Machine-learning estimates, not calculations

With ML-estimated r2SCAN+rVV10, we obtain for Pm-3m TmAu(110) on P-62m Pt2Ge(10-10) a work of separation of 3.4 J/m^2.

Calculations on ZrW2(100) [Fd-3m]/ThN(100) [Fm-3m] with ML-estimated r2SCAN+rVV10 yield a work of separation of 3.1 J/m^2.

With ML-estimated r2SCAN+rVV10, we obtain for Hf(0001) on an orthorhombic perovskite-structured LaScO3(010) substrate (remark: this method failed a lab check: a work of adhesion's change between two substrates) a work of separation of 2.1 J/m^2.

Calculations on Ir2Si(010) [Pnma]/ZrMo2(110) [Fd-3m] with ML-estimated r2SCAN+rVV10 yield a work of separation of 5.4 J/m^2.